{"formula": "crystalline ScC/HfSiO4", "xc": "ML-r2SCAN meta-GGA", "remark": "a learned potential made the glass; this method failed a lab check", "effective work function (EWF) [eV]": 3.77}
{"formula": "Rh3Au/ZrO2, with 7 interfacial O atoms per nm²", "xc": "ML-r2SCAN meta-GGA", "remark": "a learned potential made the glass; this method failed a lab check", "effective work function (EWF) [eV]": 5.94}
{"formula": "Ti3Cd/HfO2", "xc": "ML-r2SCAN meta-GGA", "remark": "a learned potential made the glass; this method failed a lab check", "effective work function (EWF) [eV]": 3.55}
{"formula": "Al3Tl/Al2O3", "xc": "ML-r2SCAN meta-GGA", "remark": "a learned potential made the glass; this method failed a lab check", "effective work function (EWF) [eV]": 3.62}
{"formula": "largely disordered CoTi/SiO2", "xc": "ML-r2SCAN meta-GGA", "remark": "a learned potential made the glass; this method failed a lab check", "effective work function (EWF) [eV]": 3.70}
{"formula": "W3Cr/ZrO2, with 7 interfacial O atoms per nm²", "xc": "ML-r2SCAN meta-GGA", "remark": "a learned potential made the glass; this method failed a lab check", "effective work function (EWF) [eV]": 4.28}
{"formula": "crystalline Ta on amorphous HfSiO4", "xc": "ML-r2SCAN meta-GGA", "remark": "a learned potential made the glass; this method failed a lab check", "effective work function (EWF) [eV]": 4.08}
{"formula": "crystalline MoPd/HfO2", "xc": "ML-r2SCAN meta-GGA", "remark": "a learned potential made the glass; this method failed a lab check", "effective work function (EWF) [eV]": 4.36}
{"formula": "MgSc on amorphous HfSiO4", "xc": "ML-r2SCAN meta-GGA", "remark": "a learned potential made the glass; this method failed a lab check", "effective work function (EWF) [eV]": 3.66}
{"formula": "Al3Hf/Al2O3, with 4.5 interfacial O atoms per nm²", "xc": "ML-r2SCAN meta-GGA", "remark": "a learned potential made the glass; this method failed a lab check", "effective work function (EWF) [eV]": 3.61}
{"formula": "crystalline V3MoN4 on amorphous ZrO2", "xc": "ML-r2SCAN meta-GGA", "remark": "a learned potential made the glass; this method failed a lab check", "effective work function (EWF) [eV]": 3.83}
{"formula": "crystalline CoW/HfO2", "xc": "ML-r2SCAN meta-GGA", "remark": "a learned potential made the glass; this method failed a lab check", "effective work function (EWF) [eV]": 4.23}